Surrogate-model predictions

surrogate r²SCAN run on InP in F-43m, Al migration by the vacancy mechanism, zinc-blende, on In's site, paired with a vacancy of In, charge -3 finished: migration barrier = 2.24 eV